# A fitted model's guesses for real and hypothetical materials (not simulated directly)

ZrAs2O7 [Pa-3], (110) surface, from the bulk band edges; ML-DFT-HSE06; valence band maximum below the vacuum level 10.85 eV